ML-DFT (r2SCAN) predicts that La$_2$Sb on 4H-SiC(0001) has an interface energy of 1.50 J/m².
ML-DFT (r2SCAN) gives Y$_5$Si$_3$ on Ga$_2$AsP(001) an interface energy of -1.08 J/m².
ML-DFT (r2SCAN) predicts that Ta$_2$Si on CdZnTe$_2$(110) has an interface energy of 1.51 J/m².
ML-DFT (r2SCAN) predicts that TiPt8 on 6H-SiC(000-1) has an interface energy of 0.10 J/m².
ML-DFT (r2SCAN) gives RuB$_2$ on InGaP$_2$(110) an interface energy of 1.27 J/m².
ML-DFT (r2SCAN) gives ErAu on BeTe(110) an interface energy of -0.43 J/m².
ML-DFT (r2SCAN) predicts that Y$_3$Si$_5$ on β-Ga$_2$O$_3$(001) has an interface energy of -2.51 J/m².
ML-DFT (r2SCAN) predicts that Sc on Ga2AsSb(110) has an interface energy of -2.77 J/m².
ML-DFT (r2SCAN) predicts that Ti$_2$Cu$_3$ on InAs(001) has an interface energy of -0.23 J/m².
ML-DFT (r2SCAN) predicts that Sc$_3$Si$_5$ on Ga$_2$AsP(001) has an interface energy of 0.15 J/m².
ML-DFT (r2SCAN) predicts that Mg on CdSe(0001) has an interface energy of -1.32 J/m².
ML-DFT (r2SCAN) gives Bi on GaP(001) an interface energy of 0.79 J/m².
ML-DFT (r2SCAN) predicts that Ti$_2$N on Ga$_2$AsP(001) has an interface energy of 0.78 J/m².
ML-DFT (r2SCAN) predicts that HfW$_2$ on ZnS(001) has an interface energy of 0.46 J/m².
ML-DFT (r2SCAN) gives NbCr$_2$ on O-terminated diamond(111) an interface energy of -4.70 J/m².
ML-DFT (r2SCAN) gives HfN on ZnS(001) an interface energy of 0.43 J/m².
ML-DFT (r2SCAN) gives YTe on O-terminated diamond(001) an interface energy of -4.85 J/m².
ML-DFT (r2SCAN) gives Pt3Si on CdZnTe2(110) an interface energy of 0.74 J/m².
ML-DFT (r2SCAN) gives MnSi on InAs(001) an interface energy of 2.04 J/m².
ML-DFT (r2SCAN) gives AuGa on InAs(001) an interface energy of 0.58 J/m².
ML-DFT (r2SCAN) gives RhGa on AlGaAs2(110) an interface energy of 0.94 J/m².
ML-DFT (r2SCAN) predicts that TiRh3 on AlAs(110) has an interface energy of 0.35 J/m².
ML-DFT (r2SCAN) predicts that NiSi$_2$ on Ge(111) has an interface energy of 0.67 J/m².
ML-DFT (r2SCAN) predicts that TiRu on InAlP$_2$(110) has an interface energy of 0.86 J/m².